Fm-3m KBr(100) on P61 In2Se3(10-10) | ML-r2SCAN+rVV10 with HSE06 band edges | ΔEv (KBr relative to In2Se3): -1.52 eV
Sr3P4(010) on a Si(110) substrate, lattice match 4 | ML-r2SCAN+rVV10 with HSE06 band edges | ΔEv (Sr3P4 relative to Si): -0.28 eV
R-3m Ba2NF(0001) on R-3m RbLaSe2(10-14) | ML-r2SCAN+rVV10 with HSE06 band edges | ΔEv (Ba2NF relative to RbLaSe2): 1.37 eV
MgF2(100) on a BeSe(100) substrate | ML-r2SCAN+rVV10 with HSE06 band edges | ΔEv (MgF2 relative to BeSe): -6.30 eV
Fm-3m GeTe(110) on Cmme Pb2OClF(010) | ML-r2SCAN+rVV10 with HSE06 band edges | ΔEv (GeTe relative to Pb2OClF): 2.78 eV
ZrSiO4(110) on a hexagonal Si3N4(10-10) substrate | ML-r2SCAN+rVV10 with HSE06 band edges | ΔEv (ZrSiO4 relative to Si3N4): -2.78 eV
MgRh2O4(100) on a SiC(100) (F-43m) substrate | ML-r2SCAN+rVV10 with HSE06 band edges | ΔEv (MgRh2O4 relative to SiC): -0.09 eV
InNbO4(010) on a trigonal Si3N4(10-10) substrate | ML-r2SCAN+rVV10 with HSE06 band edges | ΔEv (InNbO4 relative to Si3N4): -2.28 eV
Ar(110) on an AlSb(110) substrate | ML-r2SCAN+rVV10 with HSE06 band edges | ΔEv (Ar relative to AlSb): -6.11 eV
hexagonal CdS(11-20) on a ZrSe3(001) substrate | ML-r2SCAN+rVV10 with HSE06 band edges | ΔEv (CdS relative to ZrSe3): -0.54 eV
R-3m TlBiS2(0001) on Fd-3m Si(111), fit 2 | ML-r2SCAN+rVV10 with HSE06 band edges | ΔEv (TlBiS2 relative to Si): 0.20 eV
Cu2ZnGeSe4(001) on a MgO(100) substrate | ML-r2SCAN+rVV10 with HSE06 band edges | ΔEv (Cu2ZnGeSe4 relative to MgO): 2.05 eV
OsSb2(010) on a Cu2CdSiTe4(001) substrate | ML-r2SCAN+rVV10 with HSE06 band edges | ΔEv (OsSb2 relative to Cu2CdSiTe4): -0.33 eV
LiO(0001) on a CuInTe2(110) substrate | ML-r2SCAN+rVV10 with HSE06 band edges | ΔEv (LiO relative to CuInTe2): -0.45 eV
Fm-3m CaTe(100) on F-43m SiC(111)B | ML-r2SCAN+rVV10 with HSE06 band edges | ΔEv (CaTe relative to SiC): 0.35 eV
SnS2(0001) on a CaZn2P2(0001) substrate | ML-r2SCAN+rVV10 with HSE06 band edges | ΔEv (SnS2 relative to CaZn2P2): -1.95 eV